Machine-learning estimates, not calculations

compound, symmetry, system, theory, result
HfO2, P21/c, "mobile interstitial Cr in the +1 charge state, monoclinic", ML-HSE06, migration enthalpy 2.95 eV
4H-SiC, P63mc, "complex of Li in place of one Si atom and an extra, interstitial F atom", surrogate HSE06, pair binding energy at total charge +1 2.52 eV